Surrogate-model predictions (not first-principles results).

Within ML-r2SCAN meta-GGA, a-Al0.38In0.32Zr0.16Zn0.14O1.51 (remark: a learned potential made the glass) is found to have a low-frequency dielectric constant of 14.
amorphous silicon tantalum oxynitride (Si0.95Ta0.05O1.523N0.334) was studied in ML-r2SCAN meta-GGA (remark: a learned potential made the glass), where its per-atom formation energy equals -2.5 eV/atom.
amorphous Si93La7 oxynitride with 27% N was studied in ML-r2SCAN+rVV10 (remark: a learned potential made the glass), where its Young's modulus (Y) equals 106 GPa.
Al4Ge3 (P2/m) was studied in ML-r2SCAN, quasi-harmonic to first order, where its mean linear thermal expansion coefficient at 300 K from r2SCAN equals 11 ×10⁻⁶ K⁻¹.
LiLaB4H16 (Fm-3c) was studied in ML-r2SCAN meta-GGA, where its conduction-band effective mass equals 6 mₑ.
ordered Rb0.5Li0.5GaSe2 (P3_1) was studied in ML-HSE06 hybrid DFT, where its estimated energy gap equals 2.9 eV.
Within ML-r2SCAN meta-GGA, a-Hf0.58Ti0.24Ta0.12Mg0.06O2 (remark: a learned potential made the glass) is found to have a low-frequency dielectric constant of 21.
Within ML-r2SCAN meta-GGA, a crystalline Ag3Re/HfO2 gate stack, with 4.5 interfacial O atoms per nm² (remark: a learned potential made the glass) is found to have a work per unit area to separate the interface without relaxation of 2.4 J m-2.
cubic ZrRh3(100)/orthorhombic BaPbO3(100) was studied in ML-r2SCAN+rVV10 with HSE06 band edges (remark: this method failed a lab check), where its n-type Schottky barrier equals -1.0 eV.
Within ML-r2SCAN+rVV10 with HSE06 band edges, Ir on Cd's site in Ag2CdSiTe4 (Pc) (in the growth that favours it most) (remark: further charges may be stable) is found to have a ΔH_f (E_F = E_VBM + E_g/2) of 2.3 eV.
a (1 0 -2)-oriented Ge(SeO3)2 surface (P2_1/c) was studied in ML-r2SCAN+rVV10, where its ionization potential equals 7.4 eV.
the PbZr0.25Sn0.75O3–SrZrO3 heterointerface, coherently strained to (001)-oriented SrSnO3 was studied in an ML model of a dielectric-dependent hybrid+SOC (remark: this method failed a lab check), where its valence band lineup (PbZr0.25Sn0.75O3 measured from SrZrO3) equals 1.1 eV.
Within ML-r2SCAN meta-GGA, Hg2RhF8 (P-1) (at 300 K) is found to have a phonon thermal conductivity of the isotopically pure crystal of 1.2 W/(m K).
Within ML-r2SCAN+rVV10 with HSE06 band edges, monolayer GeSe on Y(0001) (remark: this method failed a lab check) is found to have an n-type Schottky barrier of 1.0 eV.
Within ML-r2SCAN+rVV10 with HSE06 band edges, R3m NiS(02-21) on Pnma YScO3(110) (remark: this method failed a lab check) is found to have an n-type Schottky barrier of 3.7 eV.
SbIn2Mn2O9 (P1) was studied in ML-r2SCAN+U+rVV10, where its conduction-band effective mass equals 2.1 mₑ.
a-Al0.49Si0.37La0.14O1.69 was studied in ML-r2SCAN+rVV10 (remark: a learned potential made the glass), where its density equals 3.4 g cm⁻³.
a-W0.49Se0.25As0.15In0.11 was studied in ML-r2SCAN+rVV10 (remark: a learned potential made the glass), where its density equals 10.9 g cm⁻³.
Within ML-r2SCAN+U, Mg6Cd6MoH6Br2O17 (P-1) is found to have an estimated energy gap of 2.3 eV.
Within ML-r2SCAN with HSE06's shift, amorphous Ta80Al20 oxide (remark: a learned potential made the glass; this method failed a lab check) is found to have an estimated band gap energy by the Tauc method of 4.7 eV.
Dy8Pd7PbSb16 (I-4m2) was studied in ML-r2SCAN meta-GGA (remark: 4f levels left out), where its estimated energy gap equals 0.0 eV.
Cs4Ba3Ge5S3O22 (Cc) was studied in ML-r2SCAN meta-GGA, where its mean linear CTE at 300 K equals 15 ×10⁻⁶ K⁻¹.
Within ML-r2SCAN meta-GGA, the interchange of one Ac atom and one Mo atom in Ac6MoO12 (R-3) (charge: 0) is found to have an antisite pair formation energy (nearby sites) of 1.5 eV.
Within an ML model of a learned potential, amorphous gallium lanthanum oxynitride (Ga0.7La0.3O1.054N0.297) is found to have a density of 5.1 g cm⁻³.